compound & theory & remark & result \\
\hline
amorphous Ge16Te74Se10 & ML-r²SCAN+rVV10 & a learned potential made the glass & formation energy 0.06 eV/atom \\
GaV–amorphous HfSiO$_4$ interface, interfacial oxygen 4.5 nm⁻² & ML-DFT (r2SCAN) & a learned potential made the glass; this method failed a lab check & effective work function 4.81 eV \\